amorphous Si56Ba44 oxynitride with 53% N / ML-r2SCAN meta-GGA (remark: a learned potential made the glass) / total dielectric constant (electronic + ionic): 12.7
amorphous Al60Ge28Mo12 oxide / ML-r2SCAN meta-GGA (remark: a learned potential made the glass) / total dielectric constant (electronic + ionic): 9.0
amorphous La0.61Li0.39O0.936N0.116 / ML-r2SCAN meta-GGA (remark: a learned potential made the glass) / total dielectric constant (electronic + ionic): 23.2
amorphous 29Y2O3·42.6SiO2·28.4ZrO2 / ML-r2SCAN meta-GGA (remark: a learned potential made the glass) / total dielectric constant (electronic + ionic): 14.2
amorphous 63TiO2·20.5Nb2O5·16.4Bi2O3 / ML-r2SCAN meta-GGA (remark: a learned potential made the glass) / total dielectric constant (electronic + ionic): 29.9
amorphous 38.3Al2O3·28.3In2O3·33.3SnO2 / ML-r2SCAN meta-GGA (remark: a learned potential made the glass) / total dielectric constant (electronic + ionic): 12.4
amorphous Ga69Si31 oxide / ML-r2SCAN meta-GGA (remark: a learned potential made the glass) / total dielectric constant (electronic + ionic): 8.3
amorphous Hf0.77Al0.23O0.754N0.754 / ML-r2SCAN meta-GGA (remark: a learned potential made the glass) / total dielectric constant (electronic + ionic): 21.7
amorphous Si94Li6 oxynitride with 26% N / ML-r2SCAN meta-GGA (remark: a learned potential made the glass) / total dielectric constant (electronic + ionic): 5.15
amorphous Ga19Ge36Te45 / ML-r2SCAN meta-GGA (remark: a learned potential made the glass) / total dielectric constant (electronic + ionic): 21.5
amorphous 65.5SiO2·17Al2O3·17.5TiO2 / ML-r2SCAN meta-GGA (remark: a learned potential made the glass) / total dielectric constant (electronic + ionic): 5.94
amorphous Ga42Ge12Se46 / ML-r2SCAN meta-GGA (remark: a learned potential made the glass) / total dielectric constant (electronic + ionic): 14.3